# A fitted model's guesses for known or invented materials

formula  space group  system  method  remark  result
Y3Mg3PdCuZn  P-6  (11-20) surface  ML-r2SCAN meta-GGA  -  E_ads of H2O (r2SCAN) -1.06 eV
Mg2Ti2Fe(001)  I4/mmm  -  ML-r2SCAN meta-GGA  -  electron work function 3.21 eV
a-SiO2-ZrO2-Ta2O5 (37.1 mol% ZrO2 and 12.4 mol% Ta2O5, balance SiO2)  -  -  ML-r2SCAN+rVV10  a learned potential made the glass  elastic modulus 80 GPa
tetragonal Si3Ge(112) [diamond structure (110)] covered by tetragonal TaRu(101)  -  -  ML-r2SCAN+rVV10  this method failed a lab check  work of separation (WoS) 3.53 J/m^2
BaO  P4/nmm  -  ML-r2SCAN+rVV10  -  orientation-averaged linear expansion coefficient α(300 K) 14.9 ppm/°C
Ca2ZnAl7  P4mm  -  ML-r2SCAN meta-GGA  -  compression modulus 64 GPa
SrZn3Ga3Cu12Si(11-20)  R3m  -  ML-r2SCAN meta-GGA  -  electron work function 3.94 eV
TiO(NO3)2  P-3  -  ML-r2SCAN+rVV10  -  compression modulus 19.4 GPa
YCaZn2  Fm-3m  -  ML-r2SCAN meta-GGA  -  free-carrier plasma frequency 4.99 eV
a-Sr0.38Ge0.37Mg0.25O0.82N0.37  -  -  ML-HSE06 hybrid DFT  a learned potential made the glass  predicted E_gap (incl. tail states) 3.30 eV
Ni6CuGa  P4/mmm  -  ML-r2SCAN meta-GGA  -  predicted bandgap energy 0.00 eV
a-Si0.57La0.38Sc0.05O1.25N0.35  -  -  ML-r2SCAN meta-GGA  a learned potential made the glass  formation energy E_f -2.86 eV atom⁻¹
K3ScNp2O9  Cc  -  ML-r2SCAN, averaged at 300 K, over all directions  -  ⟨m_h*⟩ 31.0 m₀
La7PrV8O32  P-1  lanthanum vacancy, in the growth limit that most favours this defect  ML-r2SCAN with HSE06 band edges  further charges may be stable  formation energy (E_F = E_g/2) 3.32 eV
film of Ga(010) on YB-ended YB2(11−21)  -  -  ML-r2SCAN+rVV10  this method failed a lab check  interfacial cleavage energy 2.32 J/m^2
Zr2Mn3Sn  P63/mmc  (0001) surface  ML-r2SCAN meta-GGA  -  E_ads of HCOO (r2SCAN) -3.59 eV
Ca2NiAs2O8  C2/c  -  ML-r2SCAN+U  without LO-TO splitting  highest Γ-point phonon frequency 891 cm^-1
BaAl4O7  Pmn21  -  ML-HSE06 hybrid DFT  -  electronic dielectric constant 2.72
Th2Zn3Cu6Si4Te8Se6  P-1  -  ML-r2SCAN meta-GGA  -  electronic dielectric constant 10.5
KLa(TeO3)2  Pnma  -  ML-r2SCAN meta-GGA  -  E_f -2.00 eV atom⁻¹
Ba dissolved in Ir at 650 K  -  -  ML-r2SCAN meta-GGA  -  GB segregation free energy -2.67 eV
KGdTeSe  R3  -  ML-r2SCAN+rVV10  -  m_h 0.75 m₀
a-Hf0.57Lu0.33Al0.1O0.71N0.71  -  -  ML-r2SCAN+rVV10  a learned potential made the glass  elastic modulus 147 GPa
K2NaH3  Cmcm  -  ML-r2SCAN+rVV10  -  E_f -0.27 eV atom⁻¹
largely disordered La on a-Al2O3  -  -  ML-r2SCAN meta-GGA  a learned potential made the glass; this method failed a lab check  effective work function 3.36 eV
film of In(101) on YVO4(110)  -  -  ML-r2SCAN+rVV10 with HSE06 band edges  -  φ_Bn 0.24 eV
ZnGa2O4  Fd-3m  gallium antisite on the zinc site  ML-DD-RSH-CAM  further charges may be stable  (+/0) level relative to the valence band maximum 5.91 eV
ScTi3Ge4  Cmmm  -  ML-r2SCAN, quasi-harmonic to first order  -  average linear CTE at 300 K (r2SCAN) 10.6 ppm/°C
ZnGeAsP  I2_12_12_1  -  ML-DD-RSH-CAM with spin-orbit coupling  -  predicted bandgap energy 1.59 eV
Li2Sc4Mo3O14  P1  -  ML-r2SCAN meta-GGA  -  shear modulus μ 67 GPa
ScFeIrSi2  P4_2/m  neutral scandium vacancy, under scandium-rich conditions  ML-r2SCAN meta-GGA  -  formation enthalpy 3.93 eV
Hf2RuAu3(100)  P4mm  -  ML-r2SCAN meta-GGA  -  oxygen adsorption energy calculated with the r²SCAN functional -1.75 eV